Output of a DFT surrogate for possibly hypothetical materials

As3C12Ge3Ti4V12 [I4/mmm]
functional: ML-DFT-r2SCAN
total DOS at the Fermi energy: 0.442 per eV per atom

Ca6Cr3Eu2O11Sc6 [I-4]
functional: ML-DFT-r2SCAN
total DOS at the Fermi energy: 0.244 per eV per atom

Ga2NiY8 [Immm]
functional: ML-DFT-r2SCAN
total DOS at the Fermi energy: 0.77 per eV per atom

Zr4In3Sn [Pmm2]
functional: ML-DFT-r2SCAN
total DOS at the Fermi energy: 0.583 per eV per atom

Ba2YGa2Si4 [C2/m]
functional: ML-r2SCAN+rVV10
total DOS at the Fermi energy: 0.376 per eV per atom

AuIn7La2 [P-4m2]
functional: ML-DFT-r2SCAN
total DOS at the Fermi energy: 0.257 per eV per atom

GaLa2Zn3 [Imm2]
functional: ML-DFT-r2SCAN
total DOS at the Fermi energy: 0.79 per eV per atom

LaDy3PdSe3 [C2/m]
functional: ML-r2SCAN+rVV10
total DOS at the Fermi energy: 0.518 per eV per atom